Surrogate-model predictions for known or invented materials

1. amorphous Sb-Te-Se (22 at.% Te and 10 at.% Se, balance Sb): ML-r²SCAN+rVV10 (remark: a learned potential made the glass) per-atom formation energy 0.05 eV/atom
2. amorphous Fe-B-Zr (14 at.% B and 9 at.% Zr, balance Fe): ML-r2SCAN (remark: a learned potential made the glass) per-atom formation energy 0.03 eV/atom
3. amorphous IGTO (Sn:Ga:In = 64:24:12): ML-r²SCAN+rVV10 (remark: a learned potential made the glass) per-atom formation energy -1.80 eV/atom
4. amorphous zirconium lanthanum sodium oxide (Zr$_{0.6}$La$_{0.23}$Na$_{0.17}$O$_{1.63}$): ML-r²SCAN+rVV10 (remark: a learned potential made the glass) per-atom formation energy -3.55 eV/atom